Surrogate-model predictions

Task: estimate the estimated HSE06 result for arsenic in place of one carbon atom next to interstitial nickel in 4H-SiC.
Answer: stabilization energy of the pair in As_C(+1) + Ni_i(-1) → As_C–Ni_i(0) 0.7 eV

Task: estimate the estimated HSE06 result for a complex of Se on the O site and a Hf vacancy in HfZrO4 [Pc] (an ordered alloy).
Answer: binding energy at E_F = mid-gap 2.24 eV

Q: What does estimated HSE06 give for In substituting for La as a nearest neighbour of an interstitial K atom in hexagonal La2O3?
A: The complex binding energy, In_La(0) + K_i(+1) → In_La–K_i(+1) is 0.42 eV.

Q: What does ML-HSE06 give for Ta occupying one Ga site in the first coordination shell of substitutional As on the N site in wurtzite GaN?
A: The binding energy evaluated at mid-gap is 0.13 eV.

Task: estimate the ML-predicted HSE06 result for substitutional Hf on the Al site directly beside a single Cu interstitial in α-Al2O3 (remark: shallow levels aren't counted).
Answer: +2/+1 level, VBM-referenced 5.96 eV

Task: estimate the surrogate HSE06 result for Ba on Ga's site next to interstitial Mn in zinc-blende GaAs [F-43m] (remark: shallow levels aren't counted).
Answer: transition level above valence band (0/-1) 1.27 eV

Q: What does estimated HSE06 give for Be on Si's site next to C on N's site in β-Si3N4 [P63/m] (remark: shallow levels aren't counted)?
A: The +2/+1 thermodynamic level below the CBM is 5.05 eV.

Q: What does ML-predicted HSE06 give for the Be interstitial paired with Ti occupying one Zn site at nearest-neighbour distance in wurtzite ZnO [P63mc]?
A: The binding energy (Fermi level at mid-gap) is -1.76 eV.

Q: What does ML-estimated HSE06 give for O on the Ge sublattice adjacent to Te on the Ge sublattice in germanium?
A: The binding energy (positive if they attract) (between neutral defects) is 2.4 eV.

Q: What does ML-predicted HSE06 give for Cl on S's site next to W on Mo's site in 2H-MoS2?
A: The complex binding energy for total charge 0 is 0.06 eV.

Q: What does ML-predicted HSE06 give for Zn replacing an In atom beside Ag in place of one In atom in ZB InP?
A: The binding energy (positive if they attract) (between neutral defects) is 0.29 eV.

Task: estimate the estimated r2SCAN result for N in interstitial configuration, q = +1 in ZrO2 (monoclinic).
Answer: migration energy 2.23 eV

Q: What does surrogate r2SCAN give for interstitial As in the 0 charge state in rock-salt MgO?
A: The energy barrier for diffusion (excluding formation) is 0.49 eV.

Q: What does ML-HSE06 give for the Fe_B-In_B complex in cubic BN?
A: The binding energy of the 0 complex is 0.07 eV.

Q: What does ML-estimated HSE06 give for the nearest-neighbour pair of Li at an interstitial site and the O vacancy in α-quartz SiO2 [P3221] (remark: shallow levels aren't counted)?
A: The thermodynamic charge transition level (0/-1) from the valence band is 6.63 eV.

Task: estimate the estimated HSE06 result for substitutional Pt on the Si site as a nearest neighbour of Pt occupying one Ge site in SiGe, ordered as zinc blende (the real alloy is random).
Answer: binding energy of the -1 complex 1.04 eV

Q: What does surrogate HSE06 give for interstitial Si immediately neighbouring Pd at a site normally held by Si in diamond cubic Si [Fd-3m]?
A: The binding energy of the complex formed via Pd_Si(-1) + Si_i(0) → Pd_Si–Si_i(-1) is 2.36 eV.

Task: estimate the ML-HSE06 result for one F atom in place of a host O atom next to an extra N atom between lattice sites in β-Ga2O3 (remark: shallow levels aren't counted).
Answer: thermodynamic charge transition level (+3/+2) from the valence band 0.89 eV

Task: estimate the estimated HSE06 result for Sc at an interstitial site paired with substitutional In on the Sc site at nearest-neighbour distance in bixbyite Sc2O3.
Answer: complex binding energy for total charge -1 1.58 eV

Task: estimate the estimated HSE06 result for a Re atom occupying a Ti site beside Hf replacing a Ti atom in rutile TiO2 [P42/mnm] (remark: shallow levels aren't counted).
Answer: transition level above valence band (+2/+1) 2.47 eV

Task: estimate the surrogate HSE06 result for P on the O sublattice immediately neighbouring the Ti-on-Ge substitution in quartz-type GeO2 (remark: shallow levels aren't counted).
Answer: E(+2/+1) − E_VBM 1.78 eV

Q: What does ML-predicted HSE06 give for a nearest-neighbor pair of Zn replacing a Sr atom and substitutional Si on the Sr sublattice in tetragonal SrTiO3 (remark: shallow levels aren't counted)?
A: The transition level above valence band (+3/+2) is 0.37 eV.

Task: estimate the ML-estimated HSE06 result for one Ag atom in place of a host Hf atom in the first coordination shell of a single Sr atom replacing Hf in polar orthorhombic HfO2.
Answer: binding energy in the neutral charge state 1.03 eV

Q: What does ML-HSE06 give for interstitial H next to interstitial Ni in wurtzite BeO (remark: shallow levels aren't counted)?
A: The energy of the +1/0 transition above the valence band top is 5.23 eV.